Output of a DFT surrogate

- Mg3Rh2 (P4/mbm): ML-DFT (r2SCAN) ΔHf -0.36 eV/atom
- Li14La4V2Ni2N9 (Cm): ML-DFT (r2SCAN) ΔHf -0.81 eV/atom
- Np₈Rb₉Cs₃Sb₄S₃₆ (No. 2): ML-r2SCAN+rVV10 ΔHf -1.31 eV/atom
- KNO₃ (No. 167): ML-r2SCANh ΔHf -1.03 eV/atom
- Au₄AgCa₅ (No. 123): ML-DFT (r2SCAN) ΔHf -0.69 eV/atom
- C₈H₁₆CuN₆O₇ (No. 2): ML-r2SCAN+rVV10 ΔHf -0.45 eV/atom
- C19H12P2N2O4 (P-1): ML-r2SCAN+rVV10 ΔHf -0.21 eV/atom
- VNiTaS₄ (No. 74): ML-r2SCAN+rVV10 ΔHf -1.02 eV/atom
- Pd₆Cu₂Mo (No. 12): ML-DFT (r2SCAN) ΔHf -0.04 eV/atom
- C₄H₂O₂SCl₂ (No. 15): ML-DFT (r2SCAN) ΔHf -0.30 eV/atom
- Ni₃BaSe₃ (No. 71): ML-r2SCAN+rVV10 ΔHf -0.77 eV/atom
- Sn₅Ba₂Te₈O₂ (No. 1): ML-r2SCAN+rVV10 ΔHf -0.90 eV/atom